# Approximate values from a learned model for real and hypothetical materials (not calculations)

With ML-DFT (r2SCAN), we obtain for the (10-12) surface of Ce3MgAlS7 in P63 (from the bulk band edges) an ionization potential of 4.8 eV. Calculations on the interface of K₀.₅Na₀.₅TaO₃ with SrSnO₃, coherently strained to (001)-oriented PbHfO₃ with an ML model of a dielectric-dependent hybrid + SOC (remark: this method failed a lab check) yield a hole barrier from the first layer into the second of 0.6 eV.